Output of a DFT surrogate for materials that may not exist (not first-principles results).

KHgAuS2 [P2/c] by ML-r2SCAN+rVV10 shifted to the HSE06 gap => Δn(λ → ∞) 0.193
C15H12N2O2S [P21] by ML-r2SCAN+rVV10 shifted to the HSE06 gap => Δn(λ → ∞) 0.31
Ba2CaSb2 [P2_1/c] by ML-r2SCAN+rVV10 shifted to the HSE06 gap => Δn(λ → ∞) 0.053
Na2LiBe2Cl7 [P-42_1m] by ML-r2SCAN shifted to the HSE06 gap => Δn(λ → ∞) 0.0058